{"compound": "InGaAs2(112) [zincblende (110)]/Si(111) interface", "method": "ML-r²SCAN+rVV10 with HSE06 band edges", "valence band offset (InGaAs2 relative to Si) [eV]": -0.01}
{"compound": "SrIn2O4(001)/WSe2(0001) interface", "method": "ML-r²SCAN+rVV10 with HSE06 band edges", "valence band offset (SrIn2O4 relative to WSe2) [eV]": -1.77}
{"compound": "RbErO2(10-14)/tetragonal BaTiO3(110) interface", "method": "ML-r²SCAN+rVV10 with HSE06 band edges", "remark": "4f levels left out", "valence band offset (RbErO2 relative to BaTiO3) [eV]": 0.69}
{"compound": "Sb2S3(100)/CdZnTe2(100) [zincblende (110)] interface", "method": "ML-r²SCAN+rVV10 with HSE06 band edges", "valence band offset (Sb2S3 relative to CdZnTe2) [eV]": -0.83}